Surrogate-model predictions

surrogate HSE06 run on baddeleyite-type HfO2, Br replacing O adjacent to Ba replacing Hf finished: pairing energy (> 0 is attractive) for neutral defects = 4.74 eV
estimated HSE06 run on wurtzite GaN, P replacing Ga adjacent to Be replacing Ga finished: pairing energy (> 0 is attractive) for neutral defects = 3.44 eV
surrogate HSE06 run on 4H-SiC (P63mc), C on Si's site next to Ti on Si's site (remark: shallow levels aren't counted) finished: acceptor ionization energy (1−/0) = 2.83 eV
ML-predicted HSE06 run on cubic diamond (C), interstitial vanadium adjacent to interstitial H finished: pairing energy (> 0 is attractive) for E_F = E_v + E_g/2 = 2.91 eV
ML-predicted HSE06 run on theta-Al2O3, Re replacing Al adjacent to Re replacing Al (remark: shallow levels aren't counted) finished: trap level E_t − E_v (2−/1−) = 6.03 eV
estimated HSE06 run on wurtzite AlN (P63mc), Sc on Al's site next to interstitial Al (remark: shallow levels aren't counted) finished: acceptor ionization energy (1−/0) = 4.93 eV
surrogate r2SCAN run on Ga2O3 (C2/m), Pd migration by the interstitial mechanism, β-phase, charge 0 finished: migration barrier = 0.35 eV
ML-predicted r2SCAN run on anatase TiO2, migration of the Ta interstitial, charge state +5 finished: migration barrier = 2.15 eV